Estimates, from a fitted model

# ML-estimated melting point T_m [K]; ML-estimated coefficient of linear thermal expansion [10⁻⁶/K]; ML-estimated bulk modulus K [GPa]; ML-estimated thermal conductivity [W/(m K)]
K8CeO6 [R-3]: 1200, 23.1, 41.8, 2.0
VBr₃O [Pnma, No. 62]: 390, 28.6, 10.7, 0.9
Cs₈SnO₆: 930, 25.8, 26.4, 0.58
ZrTi₂ [P6₃/mmc, No. 194]: 1700, 7.7, 97, 16
EuBi₂: 1100, 17.6, 42.9, 8
hafnium monophosphide (HfP): 2600, 9.5, 157, 23
Sc₀.₉₅Mg₀.₀₅Al₂: 1600, 14.3, 95, 35
thallous triiodide (TlI₃): 490, 41.5, 10.3, 0.44
LiMgGaN₂: 1600, 10.7, 117, 10
GdSn: 1800, 13.2, 61, 14
AgBi₅.₉₄Sc₀.₀₆S₉: 990, 15.2, 48.6, 1.2
SbPd₃: 1300, 15.1, 150, 14
Ag6GeO12Re2: 900, 14.5, 66, 0.71
TaMg₂ [P6₃/mmc, No. 194]: 1400, 12.3, 81, 18
ScTa₆S₈: 2000, 8.8, 139, 2.9
InBr5: 360, 32.6, 8.3, 0.69
SbF5: 370, 26.0, 14.2, 2.6
ZnSn₃Cd₆Se₁₃: 1100, 8.7, 33.8, 1.4
Mg₀.₉₄Ni₀.₀₆F₂: 1500, 11.8, 103, 10
Si₅O₉: 1500, 11.6, 38.6, 7.4
Ba₂Mg₄Zn₃Bi₆: 1000, 16.0, 37.5, 1.4
DyLu₃S₆: 1900, 9.9, 77, 1.8
Gd₂Cu [I4/mmm, No. 139]: 1000, 16.5, 45.2, 9
EuBr2: 1000, 23.9, 28.8, 1.0
Al₂Ag₉As₅: 950, 20.5, 72, 13
CaCu [P6₃/mmc, No. 194]: 850, 23.5, 34.7, 90
In₂I₃: 540, 31.8, 14.3, 0.45
Si₆Cl₄O₂: 760, 17.4, 20.4, 4.0
Ta₀.₉₂As₀.₉₈P₀.₀₂: 2300, 7.2, 193, 9
Sc₂Pd₂S₅: 1500, 10.1, 83, 4.8
Si₃As₄: 1100, 8.0, 52, 9
Cd₀.₉₈Ca₀.₀₂F₂: 1300, 19.1, 100, 3.5